Estimated by a model fitted to DFT

Q: What does surrogate r2SCAN+rVV10 give for the Pm-3m PrHg(111)/P6_3/mcm Nb5N6(0001) interface?
A: The ideal work of separation (W_sep) is 3.03 J/m2.

Task: estimate the surrogate r2SCAN+rVV10 result for the P6_3/mmc Co(0001)/Fm-3m PbS(111) interface (remark: this method failed a lab check: work of separation).
Answer: ideal work of separation (W_sep) 0.7 J/m2

Task: estimate the surrogate r2SCAN+rVV10 result for a Zn(0001) coating on C(001) (diamond type) (remark: this method failed its lab check).
Answer: separation work 1.61 J/m2

Q: What does surrogate r2SCAN+rVV10 give for the Fm-3m LaTe(100)/Pm-3m SrZrO3(100) interface (remark: this method failed a lab check: work of separation)?
A: The ideal work of separation (W_sep) is 0.95 J/m2.